{"formula": "triclinic Hf7O15Sr", "sg": "P-1, No. 2", "xc": "ML-r2SCAN", "phonon free energy at 50 K [meV per atom]": 65.8}
{"formula": "triclinic CoMn2O9Sr4", "sg": "P1, No. 1", "xc": "ML-r2SCAN+U", "phonon free energy at 50 K [meV per atom]": 58.9}
{"formula": "Y3AgO6", "sg": "R-3", "xc": "ML-r2SCAN", "phonon free energy at 50 K [meV per atom]": 57.7}
{"formula": "orthorhombic NiScTi", "sg": "Pnma, No. 62", "xc": "ML-r2SCAN", "phonon free energy at 50 K [meV per atom]": 34.4}
{"formula": "monoclinic In2Se2Te", "sg": "C2/m, No. 12", "xc": "ML-r2SCAN+rVV10", "phonon free energy at 50 K [meV per atom]": 20.0}
{"formula": "rhombohedral Ba4GeMn3O12", "sg": "R-3m, No. 166", "xc": "ML-r2SCAN+U", "phonon free energy at 50 K [meV per atom]": 62.4}
{"formula": "hexagonal Mn2O9Sr3Zr", "sg": "P63/mmc, No. 194", "xc": "ML-r2SCAN+U", "phonon free energy at 50 K [meV per atom]": 62.2}
{"formula": "monoclinic CeFeGe2", "sg": "P21/m, No. 11", "xc": "ML-r2SCAN", "phonon free energy at 50 K [meV per atom]": 27.7}
{"formula": "Ba3Fe2WO9", "sg": "P-3m1", "xc": "ML-r2SCAN+U", "phonon free energy at 50 K [meV per atom]": 55.6}
{"formula": "tetragonal In3NaSb2Te2", "sg": "P-4m2, No. 115", "xc": "ML-r2SCAN+rVV10", "phonon free energy at 50 K [meV per atom]": 19.0}
{"formula": "tetragonal Fe2O4Zn", "sg": "I41/a, No. 88", "xc": "ML-r2SCAN+U", "phonon free energy at 50 K [meV per atom]": 65.4}
{"formula": "hexagonal B2BeMn", "sg": "P-6m2, No. 187", "xc": "ML-r2SCAN", "phonon free energy at 50 K [meV per atom]": 94.5}
{"formula": "triclinic Ba2Co3O8", "sg": "P-1, No. 2", "xc": "ML-r2SCAN+U", "phonon free energy at 50 K [meV per atom]": 69.2}
{"formula": "orthorhombic C12H12NaO12Y", "sg": "C2221, No. 20", "xc": "ML-r2SCAN", "phonon free energy at 50 K [meV per atom]": 180.3}
{"formula": "orthorhombic BLa3N2O3", "sg": "Pnma, No. 62", "xc": "ML-r2SCAN", "phonon free energy at 50 K [meV per atom]": 67.8}
{"formula": "triclinic F22KrNb4", "sg": "P-1, No. 2", "xc": "ML-r2SCAN+rVV10", "phonon free energy at 50 K [meV per atom]": 54.9}
{"formula": "triclinic C6H12N2O4Pd", "sg": "P-1, No. 2", "xc": "ML-r2SCAN", "phonon free energy at 50 K [meV per atom]": 208.4}
{"formula": "rhombohedral N2Nb2Sc", "sg": "R-3m, No. 166", "xc": "ML-r2SCAN", "phonon free energy at 50 K [meV per atom]": 61.6}
{"formula": "orthorhombic S2Te3", "sg": "Pnma, No. 62", "xc": "ML-r2SCAN+rVV10", "phonon free energy at 50 K [meV per atom]": 24.0}
{"formula": "monoclinic H3Li2O3Rb", "sg": "P21/m, No. 11", "xc": "ML-r2SCAN", "phonon free energy at 50 K [meV per atom]": 144.6}
{"formula": "monoclinic Ba3CrLaMnO8", "sg": "C2/c, No. 15", "xc": "ML-r2SCAN+U", "phonon free energy at 50 K [meV per atom]": 53.0}
{"formula": "monoclinic Ta3W", "sg": "P2/m, No. 10", "xc": "ML-r2SCAN", "phonon free energy at 50 K [meV per atom]": 24.6}
{"formula": "orthorhombic Co2Cr3O12", "sg": "Pbcn, No. 60", "xc": "ML-r2SCAN+U", "phonon free energy at 50 K [meV per atom]": 77.4}
{"formula": "monoclinic Ba3O8Ti2", "sg": "C2, No. 5", "xc": "ML-r2SCAN+U", "phonon free energy at 50 K [meV per atom]": 56.8}
{"formula": "orthorhombic Ba7MnSb2Te6", "sg": "Iba2, No. 45", "xc": "ML-r2SCAN+rVV10", "phonon free energy at 50 K [meV per atom]": 14.0}
{"formula": "tetragonal Ga2MgSi2", "sg": "I4/mmm, No. 139", "xc": "ML-r2SCAN", "phonon free energy at 50 K [meV per atom]": 35.2}
{"formula": "rhombohedral AsCdNSn", "sg": "R3m, No. 160", "xc": "ML-r2SCAN+rVV10", "phonon free energy at 50 K [meV per atom]": 39.4}
{"formula": "rhombohedral Ac2MnO6Zn", "sg": "R-3, No. 148", "xc": "ML-r2SCAN+U", "phonon free energy at 50 K [meV per atom]": 56.4}
{"formula": "monoclinic LaNbO6Ra2", "sg": "P21/c, No. 14", "xc": "ML-r2SCAN", "phonon free energy at 50 K [meV per atom]": 46.3}
{"formula": "rhombohedral CaHf2LuN4", "sg": "R-3m, No. 166", "xc": "ML-r2SCAN", "phonon free energy at 50 K [meV per atom]": 60.0}
{"formula": "HgBe7Te8", "sg": "R-3m", "xc": "ML-r2SCAN+rVV10", "phonon free energy at 50 K [meV per atom]": 43.9}
{"formula": "AuMg2InSe4", "sg": "Cm", "xc": "ML-r2SCAN+rVV10", "phonon free energy at 50 K [meV per atom]": 26.4}